Machine-learning estimates, not calculations

orthorhombic Mo2C (010) on top of tetragonal TiAl (001)
functional: surrogate r2SCAN+rVV10
work of separation: 5 J/m²

rhombohedral SmSI (0001) on top of trigonal Sm2O2S (0001)
functional: surrogate r2SCAN+rVV10
work of separation: 0.3 J/m²

tetragonal Mo2N (101) on top of trigonal SrMg2Sb2 (0001)
functional: surrogate r2SCAN+rVV10
remark: this method failed a lab check: work of separation
work of separation: 2.1 J/m²

tetragonal Nb4O5 (201) on top of orthorhombic AuSn4 (001)
functional: surrogate r2SCAN+rVV10
work of separation: 1.2 J/m²

P-6m2 MoP(10-11) on P-6m2 TaN(10-10)
functional: surrogate r2SCAN+rVV10
work of separation: 2.5 J/m²

fcc Cu (100) on top of C49 ZrSi2 (001)
functional: surrogate r2SCAN+rVV10
work of separation: 2.9 J/m²

Al3Sc (111) deposited on ReB2 (10−10)
functional: surrogate r2SCAN+rVV10
remark: this method has passed no lab check, and failed one on pairs that react
work of separation: 4.3 J/m²

Bi (0001) deposited on SrSnO3 (001)
functional: surrogate r2SCAN+rVV10
remark: this method failed a lab check: a work of adhesion's change between two substrates
work of separation: 0.6 J/m²

Fm-3m LaH2(111) on Pnma Sr2Si(100)
functional: surrogate r2SCAN+rVV10
remark: this method failed a lab check: work of separation
work of separation: 0.7 J/m²

orthorhombic PdSi (111) on top of tetragonal CdSiAs2 (110)
functional: surrogate r2SCAN+rVV10
remark: this method failed a lab check: work of separation
work of separation: 1.5 J/m²

Pnma NiGe(011) on P63/mmc Sr(10-11)
functional: surrogate r2SCAN+rVV10
work of separation: 2.2 J/m²

hexagonal NdGa2 (10-11) on top of orthorhombic TiGe2 (111)
functional: surrogate r2SCAN+rVV10
work of separation: 2 J/m²

hexagonal Ti (10-10) on top of monoclinic In2Ge2O7 (110)
functional: surrogate r2SCAN+rVV10
remark: this method failed a lab check: work of separation
work of separation: 4.4 J/m²

P21/c HfO2(11-1) on P-3m1 Tm2O2S(0001)
functional: surrogate r2SCAN+rVV10
work of separation: 1.5 J/m²

tetragonal MnGa (001) on top of trigonal Li2CeP2 (10-11)
functional: surrogate r2SCAN+rVV10
remark: this method failed a lab check: work of separation
work of separation: 2 J/m²

TiN (001) deposited on TiAl-terminated Ti3AlC (001)
functional: surrogate r2SCAN+rVV10
remark: this method has passed no lab check, and failed one on pairs that react
work of separation: 1.7 J/m²